Properties predicted by machine learning (not first-principles results)

- Bi1 Pt1 (space group P63/mmc, #194): ML-r2SCAN predicted bandgap energy 0.00 eV